## GaN covered by amorphous Tm0.9Mg0.1O1.45
ML-r2SCAN with hybrid band edges results
remark: a learned potential made the glass; this method failed a lab check; 4f levels left out
conduction band offset (insulator relative to the semiconductor): 1.36 eV

## CsNaS3Ti (C2/c)
ML-r2SCAN+rVV10 results
estimated band gap: 1.61 eV

## amorphous Si37Mg36La27 oxide
an ML model of a learned potential results
volumetric mass density: 3.98 g/cm³

## Ga0.25In0.75P/AlP heterojunction, coherently strained to (001)-oriented GaAs
ML-HSE06 + SOC results
remark: this method failed a lab check
valence band offset Ev(first layer) − Ev(second layer): 0.50 eV

## cubic antiperovskite AsCa3N(110) slab
ML-r2SCAN meta-GGA results
ionization energy: 1.87 eV

## NbPt3Se3ClO16 (P-1)
ML-r2SCAN and r2SCAN+rVV10 results
static k value: 9.2

## Ni3P(100) deposited on TiO2(100) (P42/mnm)
ML-r2SCAN+rVV10 with HSE06 band edges results
remark: this method failed a lab check
n-type SBH: 0.49 eV

## a-Fe47W6B47 (at.%)
ML-r2SCAN meta-GGA results
remark: a learned potential made the glass
volumetric mass density: 7.85 g/cm³

## Sc(0001) coating on MgO(001)
ML-r2SCAN+rVV10 with HSE06 band edges results
n-type SBH: 1.89 eV

## P2Pa2SbU (Fd-3m)
ML-r2SCAN, quasi-harmonic to first order results
r2SCAN-calculated average linear thermal expansivity at T = 300 K: 7.6 ×10⁻⁶ K⁻¹

## Nb2O9Ra3Sr(001) slab (P-1), from the bulk band edges
ML-r2SCAN meta-GGA results
ionization energy: 3.78 eV

## TiSnO3 (P21/m), Nb on Ti's site
ML-HSE06 hybrid DFT results
remark: further charges may be stable
(+/0) CTL above the VBM: 2.19 eV

## Ag2Fe2O5Zr (C2/m), at 300 K
ML-r2SCAN+U results
isotopically pure lattice thermal conductivity: 6.4 W/mK

## a-Ge48Sb24Te28 (at.%)
ML-r2SCAN+rVV10 results
remark: a learned potential made the glass
energy of formation ΔEf: 0.11 eV atom⁻¹

## Sr2Pd12Ga7 (P-6)
ML-r2SCAN meta-GGA results
shear modulus: 34.2 GPa

## InNb5Sb2 (I4/mcm), In and Sb on each other's sites, charge: 0
ML-r2SCAN meta-GGA results
formation energy of a close antisite pair: 0.62 eV

## La3Pd5Si (Imma)
ML-r2SCAN meta-GGA results
electron-phonon resistivity at 300 K: 76 μΩ cm

## Rh2Si on α-Ga2O3(0001)
ML-r2SCAN meta-GGA results
interfacial energy σ: 1.37 J/m^2

## As2F12Zn (P-1)
ML-r2SCAN+rVV10 results
remark: without LO-TO splitting
highest optical phonon frequency at Γ: 764 cm^-1

## amorphous HfO2 covered by Ta3Ni, with 7 interfacial O atoms per nm²
ML-r2SCAN meta-GGA results
remark: a learned potential made the glass
W_sep (unrelaxed): 3.02 J/m^2

## Ba9CaMg2S3N6 (Cm)
ML-r2SCAN meta-GGA results
static k value: 30.2

## BrSSc (C2)
ML-HSE06 hybrid DFT results
estimated band gap: 2.99 eV

## Cu2GaHf3In6Zr6 (P-1)
ML-r2SCAN meta-GGA results
compression modulus: 109 GPa

## V4Zn5(110) slab (I4/mmm)
ML-RPBE results
Ead of H using RPBE: -0.81 eV

## FeCo2Ga/AlN(10-10)
ML-r2SCAN with HSE06 band edges results
remark: this method failed a lab check
n-type SBH: 2.86 eV

## Al2Au2SeTe3(101) slab (C2)
ML-RPBE results
Ead of O using RPBE: 0.20 eV

## Cs2MnN4W(011) slab (Pmma)
ML-r2SCAN meta-GGA results
E_surf: 0.48 J/m^2

## AlGa2InO6 (P-1)
ML-r2SCAN meta-GGA results
conduction-band effective mass: 0.30 m_0

## FePdSb2Ti2(110) slab (I-42d)
ML-r2SCAN meta-GGA results
E_surf: 1.55 J/m^2

## As3ScTm2 (Immm)
ML-r2SCAN+rVV10 results
remark: 4f levels left out
estimated band gap: 0.00 eV

## CrFI2 (C2/m)
ML-r2SCAN+U+rVV10 results
estimated band gap: 0.78 eV

## Pt (Fm-3m), dilute Ga solute
ML-r2SCAN meta-GGA results
enthalpy of solution from the pure element: -1.84 eV